ML estimates:

We ran ML-r2SCAN on Yb3Zn6Pt4 (Fm-3m) and found that its reflectance (650 nm) is 64.1 %.

When La2HfPt4Ga3 (P-4m2) is calculated with ML-r2SCAN, the reflectance (650 nm) is 52.3 %.